Estimated by a model fitted to DFT

We ran surrogate DFT-HSE06 on As on O's site next to Be on Hf's site in monoclinic HfO2 (P21/c) and found that its complex binding energy (> 0 is attractive) for As_O[1+] + Be_Hf[2−] ⇌ (As_O-Be_Hf)[1−] is 2.48 eV. When Be on Ti's site next to Zn on Ti's site in rutile TiO2 (P42/mnm) is calculated with ML-estimated DFT-HSE06, the complex binding energy (> 0 is attractive) for Be_Ti[0] + Zn_Ti[0] ⇌ (Be_Ti-Zn_Ti)[0] is 0.84 eV.